Task: estimate the ML-r²SCAN+rVV10 result for O1 S1 Sb1 (110) (No. 199).
Answer: predicted surface gap 1.6 eV

Q: What does ML-r2SCAN meta-GGA give for Gd1 O4 Ra1 (No. 2) (at T = 300 K)?
A: The wavenumber below which vibrational modes carry 50% of the heat current is 43 cm^-1.

Q: What does ML-r2SCAN meta-GGA give for Al5 Ir1 Zn6 (No. 120)?
A: The smallest principal Drude plasma energy ħω_p is 3.9 eV.

Task: estimate the ML-r2SCAN meta-GGA result for Ir1 Pd4 W1 (No. 65).
Answer: ε2^inter(0.75 eV) 81

Task: estimate the ML-r²SCAN+rVV10 result for Ag1 Na1 O4 Sc2 (No. 164).
Answer: transverse sound velocity 3.3 km/s

Task: estimate the ML-r2SCAN meta-GGA result for LaYO3 (lanthanum yttriate) (No. 161).
Answer: highest polar longitudinal optical phonon frequency 597 cm^-1

Task: estimate the ML-r²SCAN+rVV10 result for a neutral Mg vacancy (V_Mg) in Ca11 Mg1 Sb9 (No. 45).
Answer: M_tot(with vacancy) − M_tot(pristine) 0.00 μ_B

Task: estimate the ML-r²SCAN+rVV10 result for Nb4C3N (R-3m).
Answer: atomisation energy per atom 7.7 eV/atom

Task: estimate the ML-r²SCAN+rVV10 result for C20H18N4 (No. 2).
Answer: predicted Eg (direct) 2.5 eV

Q: What does ML-r2SCAN meta-GGA give for C3 N3 Nb1 Sr3 (No. 176)?
A: The effective mass of electrons in the (001) plane is 1.1 m_0.

Task: estimate the ML-r²SCAN+rVV10 result for hexagonal Co(0001) on cubic ScAs(100).
Answer: contact potential difference V_CPD 0.7 eV

Q: What does ML-r2SCAN meta-GGA give for Au2 Ga6 Sr1 (No. 123)?
A: The unscreened Drude plasma energy is 6.8 eV.